Estimated by a model fitted to DFT

1. 3C-SiC, Bi-Ag pair (BiC–AgSi): estimated HSE06 (remark: shallow levels aren't counted) transition level ε(+1/0) measured from the VBM 0.49 eV
2. 2H-MoS2 in P6_3/mmc, vacancy-Lu pair (VMo–LuMo): surrogate HSE06 pair binding energy for Fermi level at the valence band maximum (energy cost of separating the pair) 1.19 eV
3. AlN, Ni-Y pair (Ni_i–Y_Al): estimated HSE06 pair binding energy for Y_Al^0 + Ni_i^+2 -> (Y_Al-Ni_i)^+2 (energy cost of separating the pair) 0.33 eV
4. InGaZnO4 in P2/m, Be on Ga's site next to interstitial H, an ordered alloy: surrogate HSE06 pair binding energy for Be_Ga^-1 + H_i^+1 -> (Be_Ga-H_i)^0 (energy cost of separating the pair) 0.96 eV